# ML estimates for known or invented materials

We ran ML-r2SCAN with hybrid band edges on amorphous Si0.6Ho0.4O1.8 on monolayer WS2 (remark: a learned potential made the glass; this method failed a lab check; 4f levels left out) and found that its electron barrier is 2.44 eV.

When LuGa3O6 (Pna21, #33) is calculated with ML-DFT-HSE06, the estimated band gap is 4.69 eV.

We ran ML-DFT-r2SCAN on Al2TiO5 (Cmcm) and found that its bulk modulus is 204 GPa.

When Fe10Pt6C (P4/mmm, #123) is calculated with ML-DFT-r2SCAN, the bulk modulus is 206 GPa.

We ran ML-RPBE on a (0001) slab of Ba2Sc10CoTe10 (R-3m, #166) and found that its adsorption energy of CH3 by RPBE is 0.28 eV.

We ran ML-DFT-PBEsol on Sr7LuSc5O10 (P-43m, #215) and found that its resistivity at 300 K is 45.4 μΩ cm.

When a film of ZrRh3 on BAs(110) is calculated with ML-DFT-r2SCAN, the interface energy is 0.64 J/m².

We ran ML-r2SCAN with HSE06 band edges on a film of Hf5Ga3 on ZnO(10-10) (remark: this method failed a lab check) and found that its electron barrier is -0.31 eV.

When Sr5Co3Pb2I3O22 (P21/c, #14) is calculated with ML-DFT-r2SCAN, the mean lattice thermal conductivity with one isotope of each element at 300 K by the Boltzmann equation in r2SCAN is 1.46 W/(m K).

We ran ML-DFT-HSE06 on Sr3GaP3 (Cmce, #64) and found that its estimated band gap is 1.44 eV.

When P replacing Se (P_Se) in Zn2TeSe (R3m, #160) is calculated with an ML model of the study of a defect (r2SCAN+rVV10, against HSE06's band edges) (remark: further charges may be stable), the defect's formation energy in mid-gap, under the growth that favours it is 0.01 eV.

We ran ML-r2SCAN+rVV10 with HSE06 band edges on HoAs(100) (Fm-3m) on top of Mg2Sn(110) (Fm-3m) (remark: this method failed a lab check; 4f levels left out) and found that its electron barrier is 0.17 eV.

We ran ML-r2SCAN with hybrid band edges on the a-Ti0.9Si0.1O2/single-layer MoSe2 interface (remark: a learned potential made the glass; this method failed a lab check) and found that its electron barrier is 0.09 eV.

We ran ML-DFT-r2SCAN on IrGa3Se (P21) and found that its energy of formation is -0.43 eV per atom.

When the Se vacancy (V_Se) in Au2Al2SeS3 (C2, #5) (under the most favorable growth conditions for the defect) is calculated with ML-r2SCAN with HSE06 band edges (remark: further charges may be stable), the formation energy with Fermi level in mid gap is 2.27 eV.

When P in an interstitial position (P_i) in AcOCl (P4/nmm, #129) is calculated with an ML model of the study of a defect (r2SCAN+rVV10, against HSE06's band edges) (remark: further charges may be stable), the defect's formation energy in mid-gap, under the growth that favours it is 3.93 eV.